Approximate values from a learned model for possibly hypothetical materials (not simulated directly).

compound, method, result
"Hg0.625Mg0.375S0.8125Se0.1875/In0.125Al0.875P heterostructure, (001) orientation, at the in-plane lattice constant of InP", ML-HSE06 + SOC, predicted band gap of Hg0.625Mg0.375S0.8125Se0.1875 1.37 eV
"In0.4375Ga0.5625As/GaAs0.9375Sb0.0625 heterostructure, (110) orientation, at the in-plane lattice constant of InP", ML-HSE06 + SOC, predicted band gap of In0.4375Ga0.5625As 0.62 eV
"GaAs0.875Sb0.125/GaAs0.375P0.5625Sb0.0625 heterostructure, (001) orientation, at the in-plane lattice constant of InP", ML-HSE06 + SOC, predicted band gap of GaAs0.875Sb0.125 0.58 eV
"Hg0.3125Zn0.4375Cd0.25Se0.625Te0.375/In0.375Al0.625As heterostructure, (001) orientation, at the in-plane lattice constant of GaSb", ML-HSE06 + SOC, predicted band gap of Hg0.3125Zn0.4375Cd0.25Se0.625Te0.375 0.76 eV
"In0.875Ga0.125As/In0.75Ga0.25As heterostructure, (001) orientation, at the in-plane lattice constant of AlAs0.55Sb0.45", ML-HSE06 + SOC, predicted band gap of In0.875Ga0.125As 0.364 eV
"Si0.3125Ge0.6875/Si0.5Ge0.40625Sn0.09375 heterostructure, (001) orientation, at the in-plane lattice constant of Ge", ML-HSE06 + SOC, predicted band gap of Si0.3125Ge0.6875 0.75 eV
"Al0.125Ga0.875N/In0.1875Ga0.8125N heterostructure, (10−10) orientation, at the in-plane lattice constant of ZnO", ML-HSE06 + SOC, predicted band gap of Al0.125Ga0.875N 3.21 eV
Hg0.3125Cd0.6875Te/Hg0.6875Cd0.125Mg0.1875Te on CdTe(110), ML-HSE06 + SOC, predicted band gap of Hg0.3125Cd0.6875Te 0.65 eV
"Ge0.9375Sn0.0625/Si0.75Ge0.25 heterostructure, (001) orientation, at the in-plane lattice constant of Al0.5Ga0.5P", ML-HSE06 + SOC, predicted band gap of Ge0.9375Sn0.0625 0.388 eV
"Al0.1875Ga0.8125As0.375P0.625/GaAs0.4375Sb0.5625 heterostructure, (001) orientation, at the in-plane lattice constant of InP", ML-HSE06 + SOC, predicted band gap of Al0.1875Ga0.8125As0.375P0.625 1.03 eV
"GaSb/In0.5Al0.4375Ga0.0625As0.5Sb0.5 heterostructure, (110) orientation, at the in-plane lattice constant of GaSb", ML-HSE06 + SOC, predicted band gap of GaSb 0.59 eV
"GaAs0.4375Sb0.5625/Hg0.1875Cd0.8125Se0.75Te0.25 heterostructure, (001) orientation, at the in-plane lattice constant of GaSb", ML-HSE06 + SOC, predicted band gap of GaAs0.4375Sb0.5625 0.332 eV